Estimates, from a fitted model

Bear in mind that In2O6Sr3 has an ML-estimated bulk modulus of 109 GPa.

Bear in mind that B2S0.15O2.85 has an ML-estimated band gap of 5.14 eV.